Estimates, from a fitted model

# ML-estimated thermal conductivity λ [W/mK]; ML-estimated shear modulus μ [GPa]
AlBiS3 [Pnma, orthorhombic], 1.01 20.2
CuNiS2, 7.4 27.5
NiSiTe3 [R-3, rhombohedral], 1.78 17.9
TmHWO5, 1.85 47.8
La8Dy2CuO16, 1.99 55
Cd3As4, 1.15 21.9
KGeIO6, 4.17 29.5
Ge0.95Si0.05, 15.4 50
Mg2Ge0.38Si0.62, 4.00 47.4
Ti0.99C0.48Ce0.02N0.51, 34.8 193
Br3N [P212121], 1.24 4.68
TaHgF7, 0.82 12.2
CsKF2, 1.23 13.4
CsPd2Br5, 0.84 6.4
Cd3Sn2Te6, 0.79 13.2
Hg0.77Cd0.23Se, 0.95 15.2